Rough figures, taken from calculations and perturbed at random

Compound  System  Functional  Result
monoclinic Ga2O3  Sn incorporated on the Ga sublattice adjacent to Al incorporated on the Ga sublattice  approximate DFT-HSE06  binding energy Eb ((Al_Ga–Sn_Ga)^+ formed from Al_Ga^0 + Sn_Ga^+, positive means attraction) 0.22 eV
m-HfO2  H interstitial defect adjacent to Mg incorporated on the Hf sublattice  approximate DFT-HSE06  binding energy Eb ((Mg_Hf–H_i)^- formed from Mg_Hf^2- + H_i^+, positive means attraction) 0.82 eV